## Ga4W3Al (I4/mmm, No. 139), (114) facet
ML-RPBE results
RPBE adsorption energy of S: -1.8 eV

## Sb5S4 (I4/m), (110) surface
ML-r²SCAN results
energy of hydrogen adsorption with the regularized-restored SCAN (r²SCAN) functional: 0.1 eV

## Ru4HgPd4Ge (Amm2, No. 38), (111) facet
an ML model of the study of adsorption in HSE06+D4 (starting from r2SCAN's structures) results
H* adsorption energy ΔE_ads (hybrid DFT, HSE06+D4): -0.8 eV

## Ga2SnTe (I-42d, No. 122), (110) facet
an ML model of the study of adsorption in HSE06 (starting from r2SCAN+rVV10's structures) results
adsorption energy E_ads of O at the HSE06 level: 0.4 eV

## FeMn4Ni8 (C2/m, No. 12), (311) facet
ML-r²SCAN results
r²SCAN adsorption energy of CO: -1.9 eV

## Li2CaSi4 (I4/mmm, No. 139), (001) facet
ML-r²SCAN results
energy of oxygen adsorption with the regularized-restored SCAN (r²SCAN) functional: -1.2 eV

## Ag2BeSiTe4 (I-4), (100) surface
ML-RPBE results
DFT-RPBE OH adsorption energy: -0.5 eV

## RuWB (Fmmm, No. 69), (111) facet
an ML model of the study of adsorption in HSE06 (starting from r2SCAN's structures) results
adsorption energy E_ads of N at the HSE06 level: -1.6 eV